ML-r²SCAN, quasi-harmonic to first order gives Rh3Ni3Zn3Dy3Li (space group No. 57) a mean linear thermal expansion at 300 K by r2SCAN of 12.8 10⁻⁶/K.
ML-r²SCAN+rVV10 with HSE06 band edges gives AlInN2(010) (Pmc2_1) [wurtzite (10-10)] on PbTiO3(100) (P4mm) a valence offset (film less substrate) of 0.19 eV.
ML-r²SCAN with HSE06 band edges gives the LaPt5/InP(001) metal-semiconductor junction (remark: this method failed a lab check) an electron barrier of 0.34 eV.
ML-r²SCAN+rVV10 with HSE06 band edges predicts that MgPd(100) (Pm-3m) on top of AlGaN2(100) (Pmc2_1) [wurtzite (11-20)], lattice match 2 (remark: this method failed a lab check) has an electron barrier of 2.13 eV.